amorphous Si70Ta21Y9 oxide / an ML model of a learned potential / mass density 3.5 g/cc
Ca2N (R-3m), (0001) surface / ML-r2SCAN+rVV10 / work function 3.6 eV
monoclinic Eu2Ti2SiO9 (Cm), Si vacancy / ML-r2SCAN with HSE06 band edges (remark: further charges may be stable) / E(0/−) - E_VBM 1.5 eV
triclinic Be29V2Zn7O41 (P1) / ML-DD-RSH-CAM with spin-orbit coupling / estimated energy band gap 6.0 eV